Read every value below as a machine-learned estimate of what the stated method would give, not as a calculation or measurement. Some random noise has been added.

The bulk-to-interface transfer energy (dopant energy at the best interface site minus that in the semiconductor) that ML-estimated r²SCAN assigns to one Se atom in place of a host Si atom at an interface site in the WIr (relaxed from COD 1523681)/SiGe (100) stack (remark: an idealized interface) is about -2.27 eV.
The table lists the ML-estimated r²SCAN dopant segregation energy (best interface site relative to the semiconductor interior, negative if the interface is preferred) for one Ga atom in place of a host Si atom at an interface site in the V3B2/Si (111) stack (remark: an idealized interface) as about -1.3 eV.
In the ML-estimated r²SCAN description of interstitial F at the interface of Si (100) with an overlayer of Pt (fcc) (remark: an idealized interface), the interface segregation energy is -0.8 eV.
In ML-estimated r²SCAN, the solute segregation energy (energy with the dopant at its preferred interface site less that with it in the semiconductor) associated with the a-Zr0.6Tm0.4O1.54N0.17/Si (100) interface with an interstitial Pt atom (remark: an idealized interface; a learned potential made the glass) is about -1.3 eV.
For an extra S atom between lattice sites at the buried interface of BaGe6 (relaxed from COD 4341768)-covered Si (110) (remark: an idealized interface), we find the ML-estimated r²SCAN segregation energy (negative when the best interface site is more stable than a site inside the semiconductor) to be about -4.4 eV.
For Be occupying one Si site at the interface that Si (100) forms with Cr (remark: an idealized interface), the dopant segregation energy (positive if the dopant prefers the semiconductor interior to every interface site) expected from ML-estimated r²SCAN is -2.1 eV.
According to ML-estimated r²SCAN, the best-site segregation energy for Te on a host lattice site at the boundary between Ge (100) and a film of Ir (fcc) (remark: an idealized interface) equals -1.78 eV.
Question: For substitutional Al on the Si site placed at the Rh2Ge-on-Si (100) interface (remark: an idealized interface), what is the interface segregation energy in ML-estimated r²SCAN? Answer: about -1.8 eV.
If ML-estimated r²SCAN is used for N occupying one Si site in the interfacial region of TaB2/SiGe (110) (remark: an idealized interface), the resulting segregation energy (best interface site versus semiconductor bulk, negative values favour pile-up) is -2.4 eV.
Estimated energy of segregation (dopant at the optimal interface site minus dopant in the semiconductor) for the K (bcc)/Si (111) heterointerface hosting an interstitial Ru atom (remark: an idealized interface) (ML-estimated r²SCAN): about -1.6 eV.
As for the Zn interstitial placed at the Be-on-Ge (110) interface (remark: an idealized interface), the interfacial segregation energy with ML-estimated r²SCAN comes out at -1.8 eV.
The short answer is that the ML-estimated r²SCAN dopant segregation energy (best interface site relative to the semiconductor interior, negative if the interface is preferred) for the Na (bcc)/Ge (111) interface with B substituting for Ge (remark: an idealized interface) is -0.11 eV.
Using ML-estimated r²SCAN, we find that the segregation energy per atom (most stable interface position minus a position inside the semiconductor) for substitutional N at the buried interface of WSi2-covered Si (100) (remark: an idealized interface) is -1.2 eV.
The ML-estimated r²SCAN data give the segregation energy (negative when the best interface site is more stable than a site inside the semiconductor) for substitutional As on the Si site at the interface of Si (100) with an overlayer of ScNi (remark: an idealized interface) as -1.5 eV.
The ML-estimated r²SCAN result for the interface segregation energy (lowest-energy interface site minus semiconductor bulk site) of a single N atom replacing Si at the junction of TiAl3 (D022) and Si (100) (remark: an idealized interface) is about -2.8 eV.
ML-estimated r²SCAN puts the interfacial segregation energy (energy at the preferred interface site, taking the semiconductor interior as zero) for the Ta2B/Si (110) interface with Ge at a site normally held by Si (remark: an idealized interface) at -0.11 eV.
With exchange and correlation described by ML-estimated r²SCAN, the interface segregation energy (lowest-energy interface site minus semiconductor bulk site) for the Sn-on-Si substitution at the Yb/Si (110) interface (remark: an idealized interface) is -0.9 eV.
